Crystal  Functional  Remark  Static dielectric constant
amorphous Ga44Si40Hf16 oxynitride with 15% N  ML-r2SCAN  a learned potential made the glass  9.6
a-Si–Y–O (21.1 at.% Si, 14.7 at.% Y and 64.2 at.% O)  ML-r2SCAN  a learned potential made the glass  9.3
a-SiC:H (24 at.% Si, 64 at.% C and 12 at.% H, ρ = 2.512 g/cm³)  ML-r2SCAN  a learned potential made the glass  13.2
a-GeSbSeS (atomic ratio Ge:Sb:Se:S = 5:57:3:35)  ML-r2SCAN  a learned potential made the glass  29.6
a-Si–Zr–O–N (21.2 at.% Si, 14.8 at.% Zr, 48 at.% O and 16 at.% N)  ML-r2SCAN  a learned potential made the glass  11.5
amorphous Ni39Al33P28 oxide  ML-r2SCAN  a learned potential made the glass  7.43
amorphous Si50P26Al16Mg8 oxide  ML-r2SCAN  a learned potential made the glass  4.49
a-SiSbSe (atomic ratio Si:Sb:Se = 31:5:64)  ML-r2SCAN  a learned potential made the glass  6.87
a-Nb–Si–W–Ta–O (19.4 at.% Nb, 5.2 at.% Si, 2.6 at.% W, 1.7 at.% Ta and 71.1 at.% O)  ML-r2SCAN  a learned potential made the glass  15.8
a-Al–Ta–O (34.1 at.% Al, 4.2 at.% Ta and 61.7 at.% O)  ML-r2SCAN  a learned potential made the glass  9.7
a-In–Sn–Y–W–O (16.3 at.% In, 9.4 at.% Sn, 7.2 at.% Y, 3.3 at.% W and 63.8 at.% O)  ML-r2SCAN  a learned potential made the glass  16.7
a-Nb–Sr–Sc–O–N (21.5 at.% Nb, 8.1 at.% Sr, 4 at.% Sc, 63 at.% O and 3.3 at.% N)  ML-r2SCAN  a learned potential made the glass  19.9
amorphous Hf62B38 oxide  ML-r2SCAN  a learned potential made the glass  13.0
amorphous Zr57Al27La16 oxide  ML-r2SCAN  a learned potential made the glass  20.3
a-FeGe (atomic ratio Fe:Ge = 26:74)  ML-r2SCAN  a learned potential made the glass  23.0
amorphous Y52Ge48 oxide  ML-r2SCAN  a learned potential made the glass  13.6
a-Bi–Zr–O (28.6 at.% Bi, 9.5 at.% Zr and 61.9 at.% O)  ML-r2SCAN  a learned potential made the glass  25.5
a-Si–P–Y–O (19.9 at.% Si, 9.9 at.% P, 2.2 at.% Y and 67.9 at.% O)  ML-r2SCAN  a learned potential made the glass  4.62
a-Al–Si–Nb–Y–O (11.8 at.% Al, 11.1 at.% Si, 7.6 at.% Nb, 4.2 at.% Y and 65.3 at.% O)  ML-r2SCAN  a learned potential made the glass  9.5
a-Sn–Ti–Ga–O (26 at.% Sn, 5.4 at.% Ti, 2.4 at.% Ga and 66.3 at.% O)  ML-r2SCAN  a learned potential made the glass  15.6
a-Si–B–Al–O (23 at.% Si, 10.3 at.% B, 2.1 at.% Al and 64.6 at.% O)  ML-r2SCAN  a learned potential made the glass  3.77
a-Ga–B–Zr–Si–O–N (30.8 at.% Ga, 6.5 at.% B, 3 at.% Zr, 3 at.% Si, 34 at.% O and 22.7 at.% N)  ML-r2SCAN  a learned potential made the glass  11.9
amorphous Hf55Ni29Sr16 oxide  ML-r2SCAN  a learned potential made the glass  16.6
a-TaAsSeS (atomic ratio Ta:As:Se:S = 24:14:8:54)  ML-r2SCAN  a learned potential made the glass  13.8